Machine-learning estimates, not calculations

Compound & Method & Remark & Work of separation [J/m²] \\
\hline
fcc Cu (100)/orthorhombic ZrPtGe (100) stack & ML-r2SCAN+rVV10 & - & 3.4 \\
P4/nmm LaOCl(001) on P4/nmm PrOI(001) & ML-r2SCAN+rVV10 & - & 0.4 \\
P-3m1 MgAl2C2(10-11) on I-42d CuInS2(110) & ML-r2SCAN+rVV10 & - & 0.9 \\
tetragonal WSi2 (110)/tetragonal Tb2O2Te (103) stack & ML-r2SCAN+rVV10 & this method failed a lab check: work of separation & 1.5 \\
trigonal Ni2In3 (01-11)/hexagonal CdS (11-20) stack & ML-r2SCAN+rVV10 & this method failed a lab check: work of separation & 0.9 \\
P63/mmc NbSe2(0001) on P-421m BaS3(100) & ML-r2SCAN+rVV10 & this method failed a lab check: work of separation & 0.3 \\
P42/nmc Nb4O5(101) on P63/mmc ScTe(10-10) & ML-r2SCAN+rVV10 & - & 1.2 \\
cubic ZrRh3 (100)/tetragonal CuAl2 (211) stack & ML-r2SCAN+rVV10 & - & 5.1 \\
tetragonal Nb21S8 (110)/rhombohedral RbHoSe2 (10-14) stack & ML-r2SCAN+rVV10 & this method failed a lab check: work of separation & 1.4 \\
TiO2 (110) (P42/mnm)/trigonal Tm2O2S (0001) stack & ML-r2SCAN+rVV10 & - & 0.9 \\
Li(110) on HfO2(001) (tetragonal zirconia structure) & ML-r2SCAN+rVV10 & this method failed a lab check: a work of adhesion's change between two substrates & 1.4 \\
Pbam Ca2SnO4(101) on P-4m2 AlGaAs2(100) [zincblende (110)] & ML-r2SCAN+rVV10 & - & 1.4 \\
cubic BaMoO3 (110)/fcc Au (111) stack & ML-r2SCAN+rVV10 & - & 1 \\
Fm-3m Ir(111) on Pnma BiCuS2(001) & ML-r2SCAN+rVV10 & this method failed a lab check: work of separation & 2 \\
cubic Nb3Sn (110)/L10 MnPt (110) stack & ML-r2SCAN+rVV10 & - & 4 \\
orthorhombic Ag2SeO4 (001)/6H SiC (0001)B stack & ML-r2SCAN+rVV10 & - & 3.7 \\
hexagonal Sc5Si3 (10-10)/hexagonal CaP (10-10) stack & ML-r2SCAN+rVV10 & this method failed a lab check: work of separation & 2.4 \\
A15 Cr3Si (100)/cubic ZrN (100) stack & ML-r2SCAN+rVV10 & - & 3.7 \\
TiAl (101) deposited on MoSi-terminated Mo3Si (001) (A15 type) & ML-r2SCAN+rVV10 & this method has passed no lab check, and failed one on pairs that react & 3.8 \\
rhombohedral PdCoO2 (0001)/cubic Nb3Al2C (100) stack & ML-r2SCAN+rVV10 & - & 5.1 \\
cubic Mo3Si (111)/cubic BeS (111)B stack & ML-r2SCAN+rVV10 & this method failed a lab check: work of separation & 2.6 \\
L12 ScRh3 (100)/hexagonal Ni3N (0001) stack & ML-r2SCAN+rVV10 & - & 4.4 \\
orthorhombic SrBi2Ta2O9 (100)/orthorhombic SiS2 (010) stack & ML-r2SCAN+rVV10 & - & 0.3 \\
tetragonal TaO2 (110)/tetragonal K2MgH4 (001) stack & ML-r2SCAN+rVV10 & this method failed a lab check: work of separation & 0.8 \\